# Estimates from a network trained on simulations for known or invented materials

RbSc(SeO3)Cl2 [R-3] | ML-hybrid DFT (HSE06) | electronic part of the relative permittivity (εel) 2.75
CaMg2(AsO4)2 [R-3] | ML-hybrid DFT (HSE06) | electronic part of the relative permittivity (εel) 2.91
Ca2CdSb2Te6 [Cc] | ML-DFT (r2SCAN) | high-frequency dielectric constant ε∞ (r2SCAN) 13.8
Ca3MgGe4Se8 [I4mm] | ML-DFT (r2SCAN) | high-frequency dielectric constant ε∞ (r2SCAN) 14.6
Li2HfTeO6 [R-3] | ML-r2SCANh | electronic part of the relative permittivity (εel) 3.65
Al2Si2O7 [Aea2] | ML-DFT (r2SCAN) | high-frequency dielectric constant ε∞ (r2SCAN) 2.47
As2S3 [Pnma] | ML-DFT (r2SCAN) | high-frequency dielectric constant ε∞ (r2SCAN) 10.7
Tl2HgSnS4 [I-42m] | ML-DFT (r2SCAN) | high-frequency dielectric constant ε∞ (r2SCAN) 7.67
SnVO3(PO4) [P-1] | ML-hybrid DFT (HSE06) | electronic part of the relative permittivity (εel) 3.22
Mn3Si2Se6 [P-31c] | ML-DFT (r2SCAN) | high-frequency dielectric constant ε∞ (r2SCAN) 7.58
Sr2MnPdO6 [R-3m] | ML-hybrid DFT (HSE06) | electronic part of the relative permittivity (εel) 7.15
pyroxene NaGe2VO6 | ML-r2SCAN+U and HSE06 | electronic part of the relative permittivity (εel) 3.35
Li4CdBr6 [R-3c] | ML-r2SCAN and r2SCAN+rVV10 | electronic part of the relative permittivity (εel) 3.46
PbMnVO4 [Cmcm] | ML-hybrid DFT (HSE06) | electronic part of the relative permittivity (εel) 5.02
LaY(BO3)2 [Pmc21] | ML-DFT (r2SCAN) | electronic part of the relative permittivity (εel) 3.52
BaGaAlS4 [P4/nbm] | ML-hybrid DFT (HSE06) | electronic part of the relative permittivity (εel) 4.29